This document contains no calculations or measurements, only machine-learned estimates of what each named method would give. Some random noise has been added.

The dopant segregation energy that surrogate r2SCAN assigns to substitutional C where Ru meets Si(111) (remark: an idealized interface) is -1.0 eV.
The surrogate HSE06 capture energy (drop in energy on adding one neutral interstitial to the neutral cluster) for the defect in germanium made by adding one Ta atom in an interstitial position to a complex of one vacancy and four In on adjoining lattice sites is about 1.8 eV.
At the surrogate HSE06 level, the defect-pair binding energy for W occupying one Al site next to Se on the N sublattice in wurtzite AlN (remark: all defects neutral) is about -0.09 eV.
The predicted defect-pair binding energy for a defect pair in monolayer WSe2 with an extra Nb atom on the monolayer next to a vacancy on the W sublattice (remark: all defects neutral), using surrogate HSE06, is 6.66 eV.
The work of separation (relaxed separated slabs minus the joined interface, per unit area, with the impurity on its preferred side) obtained with surrogate r2SCAN+rVV10 for Co(0001) on Y2SiO5(-111) (X2 oxyorthosilicate structure) with S at 10.6 atoms per nm² trapped beneath the film (remark: this method failed a lab check: a work of adhesion's change between two substrates) is 0.6 J/m2.
The segregation energy that surrogate r2SCAN assigns to a single Co interstitial at the Si(001) face beneath a layer of amorphous Ta0.7Ga0.3O2.2 (remark: an idealized interface; a learned potential made the glass) is about -0.12 eV.
Based on surrogate r2SCAN+rVV10, the relaxed work of separation (impurity left on the energetically preferred surface) for the Ag(111)/W2C(111) (ζ-Fe2N structure) junction incorporating 0.62 ML of S (remark: this method has passed no lab check, and failed one on pairs that react) is estimated at about 1.2 J/m².
In the surrogate r2SCAN description of an interstitial Cu atom at the AuSn/Si(001) interface (remark: an idealized interface), the minimum segregation energy (interface minus semiconductor interior, at the most favourable site) is about -1.1 eV.
The interfacial work of separation (both surfaces relaxed, impurity retained by the one that binds it more strongly) for the Pt(001)/scheelite-type SrMoO4(112) boundary decorated with H at an areal density of 6.5 nm^-2 (remark: not checked against measurements), according to surrogate r2SCAN, is 0.4 J/m2.
The table lists the surrogate HSE06 pair stabilization energy (energy saved by combining two neutral defects into a neutral complex) for Ag at a site normally held by Ga and one S atom in place of a host P atom in adjacent positions in the zinc-blende GaP lattice as 2.4 eV.
Checked the surrogate r2SCAN interfacial work of separation for Au(001)/α-cristobalite-type SiO2(101) with C impurities at 2.4e14 cm⁻² between film and substrate (remark: not checked against measurements) and got 0.1 J/m².
Checked the surrogate HSE06 defect-pair binding energy for monolayer MoTe2 with Al at a site normally held by Te sitting right next to an adsorbed W atom (remark: all defects neutral) and got 0.33 eV.
Result for the Al3Sc(111)/WSi2(001) (molybdenum disilicide structure) junction incorporating Zr at a dose of 9.7e14 cm^-2 (remark: this method has passed no lab check, and failed one on pairs that react), surrogate r2SCAN+rVV10 level, relaxed adhesion energy (work per area to split the interface, minimized over which surface keeps the impurity): 3.6 J/m².
Method: surrogate HSE06; property: defect-pair binding energy; structure: Co occupying one Si site immediately neighbouring Li at an interstitial site in Si (remark: all defects neutral); value: 1.4 eV.
For the first-neighbour pair formed by the Cr_Ge substitutional defect and Si at a site normally held by Ge in Ge (remark: all defects neutral), surrogate HSE06 gives the pairwise binding energy as about 0.2 eV.
Surrogate HSE06 predicts the pair binding energy (neutral charge states, negative if unbound) for a complex of an extra Cr atom between lattice sites and the Cd_Ge substitutional defect at nearest-neighbour separation in SiGe, ordered as zinc blende (the real alloy is random) to be 2.0 eV.
